Machine-learning estimates, not calculations

When the CsF(100) [Fm-3m]/Sr3Sn2O7(100) [Cmcm] interface is calculated with ML-estimated r²SCAN+rVV10, the work of separation per unit area is 0.88 J m-2.

When Ag(001) on LaScO3(100) is calculated with ML-estimated r²SCAN+rVV10 (remark: this method failed a lab check: a work of adhesion's change between two substrates), the interface separation energy is 0.93 J m-2.